ML-r2SCAN+rVV10 shifted to the HSE06 gap predicts that C5H6F2HgI2N2 (space group P-1) has a refractive index n (λ → ∞) of 1.84. ML-r2SCAN+U shifted to the HSE06 gap gives PdVF6 (space group P-1) a refractive index n (λ → ∞) of 1.80. ML-r2SCAN shifted to the HSE06 gap predicts that SrSbAsO6 (space group P312, #149) has a refractive index n (λ → ∞) of 1.78. ML-r2SCAN+U shifted to the HSE06 gap gives Mg14BAlO16 (space group Pmmm) a refractive index n (λ → ∞) of 1.73. ML-r2SCAN shifted to the HSE06 gap predicts that TlMgIO6 (space group P312, #149) has a refractive index n (λ → ∞) of 2.07. ML-r2SCAN+rVV10 shifted to the HSE06 gap predicts that Cs3Ba2Cu2SbBr12 (space group R-3, #148) has a refractive index n (λ → ∞) of 1.97. ML-r2SCAN shifted to the HSE06 gap gives Ba2Sr19CuBO25 (space group P21, #4) a refractive index n (λ → ∞) of 1.89. ML-r2SCAN+U shifted to the HSE06 gap predicts that Sr4Y2Fe2O11 (space group Pmc21, #26) has a refractive index n (λ → ∞) of 2.17. ML-r2SCAN+rVV10 shifted to the HSE06 gap gives As4S5 (space group Fm-3m, #225) a refractive index n (λ → ∞) of 2.72. ML-r2SCAN shifted to the HSE06 gap predicts that Cs2SrO2 (space group Ibam) has a refractive index n (λ → ∞) of 1.82. ML-r2SCAN shifted to the HSE06 gap predicts that RbCsSeF6 (space group P312, #149) has a refractive index n (λ → ∞) of 1.532. ML-r2SCAN shifted to the HSE06 gap gives Al3O4Br (space group Cmcm, #63) a refractive index n (λ → ∞) of 1.73. ML-r2SCAN+rVV10 shifted to the HSE06 gap predicts that C5H10Cl2S2 (space group Cc) has a refractive index n (λ → ∞) of 1.74. ML-r2SCAN shifted to the HSE06 gap predicts that Cs2FrRhN6 (space group Fm-3m, #225) has a refractive index n (λ → ∞) of 2.27. ML-r2SCAN+U+rVV10 shifted to the HSE06 gap gives GaF5 (space group P21, #4) a refractive index n (λ → ∞) of 1.475. ML-r2SCAN+rVV10 shifted to the HSE06 gap gives Mn2AlGa3S8 (space group I-42m, #121) a refractive index n (λ → ∞) of 2.32. ML-r2SCAN+rVV10 shifted to the HSE06 gap predicts that C12H7CuF5N (space group P-1, #2) has a refractive index n (λ → ∞) of 1.78. ML-r2SCAN+rVV10 shifted to the HSE06 gap predicts that K2Sc2TaSe6 (space group C2/m, #12) has a refractive index n (λ → ∞) of 2.65. ML-r2SCAN+U shifted to the HSE06 gap gives FeTa3(PO4)6 (space group R3, #146) a refractive index n (λ → ∞) of 1.72. ML-r2SCAN shifted to the HSE06 gap + SOC gives Tl3I2F (space group Immm) a refractive index n (λ → ∞) of 2.37. ML-r2SCAN+rVV10 shifted to the HSE06 gap predicts that Nd3AlSe6 (space group Cmc21, #36) has a refractive index n (λ → ∞) of 2.57. ML-r2SCAN shifted to the HSE06 gap + SOC gives Cs3SrMn2F9 (space group P21/m) a refractive index n (λ → ∞) of 1.533. ML-r2SCAN+U shifted to the HSE06 gap gives SrRu3O6 (space group Pcca, #54) a refractive index n (λ → ∞) of 3.11. ML-r2SCAN+rVV10 shifted to the HSE06 gap gives Li3Ag9Br8Cl4 (space group C2, #5) a refractive index n (λ → ∞) of 1.96.